Estimates, from a fitted model

# ML-estimated energy gap [electron-volts]; ML-estimated formation enthalpy [eV/atom]; ML-estimated thermal expansion coefficient [10⁻⁶/K]; ML-estimated polycrystalline bulk modulus [gigapascals]
Cs2SnBr1.08Cl4.92, 4.15 -1.8 40 11
Gd0.97Y0.03CrO3, 3.24 -3.2 9 200
Cu2Sn0.67Si0.33S3, 1.36 -0.47 10 75
Cu0.59Ga0.575Ge0.336Sn0.084S2, 2.24 -0.65 9 56
RbCuZr0.75Al0.25Se3, 1.14 -1.2 21 36
ZnW0.69Mo0.31O4, 3.32 -2.1 9 130
Hf0.97Al0.03O2, 5.91 -3.9 6.1 200
Cs3Au2I9, 1.16 -0.8 42 12